# Neural-network predictions for materials that may not exist (not first-principles results)

Formula & Functional & Remark & Result \\
\hline
In0.125Al0.1875Ga0.6875Sb/Mg0.25Zn0.75Se heterostructure, strained to GaAs (001) & ML-HSE06 + spin-orbit coupling & this method failed a lab check & CBO (Zn0.75Mg0.25Se relative to In0.125Al0.1875Ga0.6875Sb) 0.01 eV \\
ZnO/Ga0.6875Al0.3125N heterostructure, strained to Al0.6875Ga0.3125N (0001) & ML-HSE06 + spin-orbit coupling & this method failed a lab check & CBO (Al0.3125Ga0.6875N relative to ZnO) 0.79 eV \\
Ge0.9375Si0.0625/Ge0.15625Si0.84375 heterostructure, strained to Si (110) & ML-HSE06 + spin-orbit coupling & this method failed a lab check & CBO (Si0.84375Ge0.15625 relative to Si0.0625Ge0.9375) -0.11 eV \\
In0.875Ga0.125As/In0.875Al0.125As0.375P0.625 on InAs(001) & ML-HSE06 + spin-orbit coupling & this method failed a lab check & CBO (In0.875Al0.125As0.375P0.625 relative to In0.875Ga0.125As) 0.44 eV \\